* orthorhombic InGaS3 (Cmc21, #36), Zr incorporated on the In sublattice (Zr(In)), in the growth that favours it most: ML-r2SCAN+rVV10 with HSE06 band edges (remark: further charges may be stable) formation energy with Fermi level in mid gap 0.2 eV
* YTaO4 (P2/c), interstitial Li, in the growth that favours it most: ML-r2SCAN with HSE06 band edges (remark: further charges may be stable) formation energy with Fermi level in mid gap -0.3 eV
* orthorhombic Cu2CdGeTe2Se2 (Fmm2, #42), Mn incorporated on the Cu sublattice (Mn(Cu)), in the growth that favours it most: ML-r2SCAN+rVV10 with HSE06 band edges (remark: further charges may be stable) formation energy with Fermi level in mid gap 0.5 eV
* tetragonal LaBaPO (P4/nmm, #129), Er incorporated on the La sublattice (Er(La)), in the growth that favours it most: ML-r2SCAN with HSE06 band edges (remark: further charges may be stable) formation energy with Fermi level in mid gap 0.5 eV
* rhombohedral Y2CBr2 (R-3m, #166), H interstitial defect (H(i)): an ML model of the study of a defect (r2SCAN+rVV10, against HSE06's band edges) (remark: further charges may be stable) defect's formation energy in mid-gap, under the growth that favours it -0.2 eV
* monoclinic CaZnSi2O6 (C2/c, #15), Li incorporated on the Ca sublattice (Li(Ca)), in the growth that favours it most: ML-r2SCAN with HSE06 band edges (remark: further charges may be stable) formation energy with Fermi level in mid gap -0.1 eV
* K2Li2MgO4 (Cm), O vacancy, in the growth that favours it most: ML-r2SCAN with HSE06 band edges (remark: further charges may be stable) formation energy with Fermi level in mid gap 0.5 eV
* orthorhombic Li3GaP2 (Ibam, #72), vacant Ga site (Va(Ga)), in the growth that favours it most: ML-r2SCAN with HSE06 band edges (remark: further charges may be stable) formation energy with Fermi level in mid gap 1.9 eV
* rhombohedral ReSi3P3 (R3m, #160), P on the Si site (P(Si)), in the growth that favours it most: ML-r2SCAN with HSE06 band edges (remark: further charges may be stable) formation energy with Fermi level in mid gap 0.6 eV
* RaMg3ZrN4 (Cm), K on Ra's site, in the growth that favours it most: ML-r2SCAN with HSE06 band edges (remark: further charges may be stable) formation energy with Fermi level in mid gap 0.8 eV
* Mg2Cd3SeS4 (I-4m2), I on S's site, in the growth that favours it most: ML-r2SCAN with HSE06 band edges (remark: further charges may be stable) formation energy with Fermi level in mid gap 0.2 eV
* cubic BaSe (barium selenide) (Fm-3m, #225), Al incorporated on the Se sublattice (Al(Se)), in the growth that favours it most: ML-r2SCAN+rVV10 with HSE06 band edges (remark: further charges may be stable) formation energy with Fermi level in mid gap 2.1 eV
* monoclinic Pb3GeO5 (P21, #4), Al incorporated on the Ge sublattice (Al(Ge)), in the growth that favours it most: ML-r2SCAN with HSE06 band edges (remark: further charges may be stable) formation energy with Fermi level in mid gap 0.1 eV
* RbLiMoO4 (Cc), interstitial H, in the growth that favours it most: ML-r2SCAN with HSE06 band edges (remark: further charges may be stable) formation energy with Fermi level in mid gap 1.0 eV
* tetragonal Ag2CdGeS4 (I-4, #82), vacant Ag site (Va(Ag)), in the growth that favours it most: ML-r2SCAN with HSE06 band edges (remark: further charges may be stable) formation energy with Fermi level in mid gap 0.3 eV
* triclinic MnZn2F6 (P-1, #2), Zn on the Mn site (Zn(Mn)), in the growth that favours it most: ML-r2SCAN+rVV10 with HSE06 band edges (remark: further charges may be stable) formation energy with Fermi level in mid gap 0.2 eV
* Ca2Ta2O7 (C2/m), N on O's site, in the growth that favours it most: ML-r2SCAN with HSE06 band edges (remark: further charges may be stable) formation energy with Fermi level in mid gap 1.7 eV
* RaSr3Ti2Al4O14 (Pmn21), K on Ra's site, in the growth that favours it most: ML-r2SCAN with HSE06 band edges (remark: further charges may be stable) formation energy with Fermi level in mid gap 0.0 eV
* tetragonal Mg3BN3 (magnesium boron nitride) (P4/mmm, #123), Al incorporated on the Mg sublattice (Al(Mg)): an ML model of the study of a defect (r2SCAN, against HSE06's band edges, with one trapped carrier's self-interaction removed) (remark: further charges may be stable) defect's formation energy in mid-gap, under the growth that favours it 0.0 eV
* Sr5GeTe6 (C2/m), Ge on Te's site, in the growth that favours it most: ML-r2SCAN+rVV10 with HSE06 band edges (remark: further charges may be stable) formation energy with Fermi level in mid gap 2.9 eV
* spiroffite-type Co2Te3O8, La incorporated on the Te sublattice (La(Te)), in the growth that favours it most: ML-r2SCAN with HSE06 band edges (remark: further charges may be stable) formation energy with Fermi level in mid gap 1.8 eV
* tetragonal ScVO4 (scandium vanadate) (I41/amd, #141), Sc self-interstitial (Sc(i)), in the growth that favours it most: ML-r2SCAN with HSE06 band edges (remark: further charges may be stable) formation energy with Fermi level in mid gap 0.9 eV
* tetragonal ordered Mg0.4Cd0.6Se (I-4m2, #119), Cu incorporated on the Mg sublattice (Cu(Mg)), in the growth that favours it most: ML-r2SCAN+rVV10 with HSE06 band edges (remark: further charges may be stable) formation energy with Fermi level in mid gap 0.5 eV
* orthorhombic Li2AgI3 (Cmc21, #36), Te incorporated on the I sublattice (Te(I)): an ML model of the study of a defect (r2SCAN+rVV10, against HSE06's band edges) (remark: further charges may be stable) defect's formation energy in mid-gap, under the growth that favours it 0.9 eV
* MgCd3Te4 (Amm2), Sn on Te's site: an ML model of the study of a defect (r2SCAN+rVV10, against HSE06's band edges, with one trapped carrier's self-interaction removed) (remark: further charges may be stable) defect's formation energy in mid-gap, under the growth that favours it 2.1 eV
* Sr2GeO4 (Pna21), interstitial H: an ML model of the study of a defect (r2SCAN, against HSE06's band edges) (remark: further charges may be stable) defect's formation energy in mid-gap, under the growth that favours it 0.5 eV
* Tm2SiO5 (P-1), interstitial Cu: an ML model of the study of a defect (r2SCAN, against HSE06's band edges) (remark: further charges may be stable) defect's formation energy in mid-gap, under the growth that favours it 2.7 eV
* tetragonal NaGa2PSe2 (I-4m2, #119), F interstitial defect (F(i)), in the growth that favours it most: ML-r2SCAN+rVV10 with HSE06 band edges (remark: further charges may be stable) formation energy with Fermi level in mid gap 1.0 eV
* cubic ordered In1.5Ga0.5O3 (Ia-3, #206), N interstitial defect (N(i)): an ML model of the study of a defect (r2SCAN, against HSE06's band edges) (remark: further charges may be stable) defect's formation energy in mid-gap, under the growth that favours it 4.6 eV
* orthorhombic ordered Hg0.75Cd0.25S (Pmn21, #31), Li incorporated on the Cd sublattice (Li(Cd)), in the growth that favours it most: ML-r2SCAN+rVV10 with HSE06 band edges (remark: further charges may be stable) formation energy with Fermi level in mid gap 0.4 eV
* trigonal WSeS (tungsten sulfoselenide) (P-3m1, #164), Cr incorporated on the W sublattice (Cr(W)), in the growth that favours it most: ML-r2SCAN+rVV10 with HSE06 band edges (remark: further charges may be stable) formation energy with Fermi level in mid gap 1.0 eV
* Ag2MgGeSe3Te (Cm), Zn on Ag's site, in the growth that favours it most: ML-r2SCAN with HSE06 band edges (remark: further charges may be stable) formation energy with Fermi level in mid gap 0.5 eV